Machine-learning estimates, not calculations

We ran surrogate r²SCAN+rVV10 on Pnma NiSi(001) on R-3m SrNiF6(11-20) (remark: this method failed a lab check: work of separation) and found that its ideal work of separation is 3.21 J m-2.
When the orthorhombic PtGe<sub>2</sub> (110)/cubic MgPd (100) interface is calculated with surrogate r²SCAN+rVV10, the ideal work of separation is 2.74 J m-2.